compound  functional  remark  VBO (first layer relative to the second layer) [eV]
GaAs/MgSe on GaAs(001)  ML-HSE06+SOC  this method failed a lab check  1.78
In0.125Al0.1875Ga0.6875As/In0.0625Al0.3125Ga0.625P, strained to Al0.6875Ga0.3125As (001)  ML-HSE06+SOC  this method failed a lab check  0.42
AlP0.1875As0.8125/Si0.5Ge0.375Sn0.125, strained to GaAs0.8125Sb0.1875 (110)  ML-HSE06+SOC  this method failed a lab check  -0.98
GaSb/Al0.875Ga0.125As0.0625Sb0.9375, strained to InAs (001)  ML-HSE06+SOC  this method failed a lab check  0.43
In0.625Al0.25Ga0.125As/Ga0.125In0.875As, strained to GaSb (110)  ML-HSE06+SOC  this method failed a lab check  -0.05
Cd0.4375Zn0.5625Se/In0.6875Al0.25Ga0.0625As0.9375P0.0625, strained to InP (110)  ML-HSE06+SOC  this method failed a lab check  -0.81
AlAs0.0625P0.375Sb0.5625/InP, strained to InP (001)  ML-HSE06+SOC  this method failed a lab check  0.43
AlAs/AlP0.125As0.875, strained to InP (001)  ML-HSE06+SOC  this method failed a lab check  0.02
InP/In0.8125Ga0.1875As0.6875P0.3125, strained to GaSb (001)  ML-HSE06+SOC  this method failed a lab check  -0.24
InP0.8125As0.1875/Ga0.5In0.5As, strained to InAs0.125P0.875 (001)  ML-HSE06+SOC  this method failed a lab check  -0.34
Cd0.9375Zn0.0625Te/Cd0.6875Mg0.3125S0.1875Te0.8125, strained to Zn0.25Mg0.75Te (001)  ML-HSE06+SOC  this method failed a lab check  0.34
GaAs/ZnS0.0625Se0.375Te0.5625, strained to Si0.25Ge0.75 (110)  ML-HSE06+SOC  this method failed a lab check  0.12
AlAs0.1875P0.8125/Ga0.5Al0.5As, strained to GaAs (110)  ML-HSE06+SOC  this method failed a lab check  -0.52
In0.1875Al0.125Ga0.6875As0.5P0.5/Al0.5In0.5As, strained to Al0.5Ga0.5P (001)  ML-HSE06+SOC  this method failed a lab check  -0.19
InAs0.0625P0.9375/MgSe0.6875Te0.3125 on InP(001)  ML-HSE06+SOC  this method failed a lab check  0.53
Ga0.875Al0.125P/Cd0.4375Mg0.5625S0.8125Se0.1875, strained to GaP (001)  ML-HSE06+SOC  this method failed a lab check  1.08
Ga0.4375In0.5625As/InSb0.25P0.75, strained to GaSb (001)  ML-HSE06+SOC  this method failed a lab check  0.10
In0.25Al0.75As0.6875P0.3125/In0.25Ga0.75As on InP(001)  ML-HSE06+SOC  this method failed a lab check  -0.47
GaAs/ZnSe0.6875Te0.3125 on GaAs(001)  ML-HSE06+SOC  this method failed a lab check  0.33
GaSb/Al0.9375Ga0.0625As0.0625Sb0.9375, strained to GaSb (001)  ML-HSE06+SOC  this method failed a lab check  0.46
Ge0.25Si0.75/Ge0.84375Si0.15625, strained to Ge (001)  ML-HSE06+SOC  this method failed a lab check  -0.31
Hg0.5Cd0.5S0.625Se0.3125Te0.0625/GaSb0.3125As0.6875, strained to GaSb (001)  ML-HSE06+SOC  this method failed a lab check  -0.94
Ga0.4375In0.5625As/Ge, strained to InP (001)  ML-HSE06+SOC  this method failed a lab check  -0.60
Al0.0625Ga0.9375As0.4375Sb0.5625/AlSb0.875As0.125, strained to MgSe (001)  ML-HSE06+SOC  this method failed a lab check  0.11
Cd0.75Zn0.25Se/Mg0.3125Cd0.6875Te, strained to CdTe (110)  ML-HSE06+SOC  this method failed a lab check  -0.22
Si0.6875Ge0.25Sn0.0625/Ga0.5625In0.4375P, strained to GaAs (110)  ML-HSE06+SOC  this method failed a lab check  0.58
Ga0.4375In0.5625As/Mg0.75Hg0.25Se, strained to InP (001)  ML-HSE06+SOC  this method failed a lab check  1.13
Mg0.1875Cd0.8125Se/AlSb, strained to InP (001)  ML-HSE06+SOC  this method failed a lab check  -1.50
In0.625Ga0.375As0.9375P0.0625/Al0.5In0.5As, strained to In0.0625Al0.9375Sb (001)  ML-HSE06+SOC  this method failed a lab check  0.21
In0.25Ga0.75As0.3125Sb0.6875/Ga0.4375Al0.5625Sb, strained to InAs (001)  ML-HSE06+SOC  this method failed a lab check  0.12
Ga0.125Al0.875As/Hg0.375Mg0.625S0.4375Se0.5625, strained to Ge (110)  ML-HSE06+SOC  this method failed a lab check  0.77
Al0.625Ga0.375As0.4375Sb0.5625/Al0.5Ga0.5As0.375Sb0.625, strained to In0.75Ga0.25As (110)  ML-HSE06+SOC  this method failed a lab check  -0.10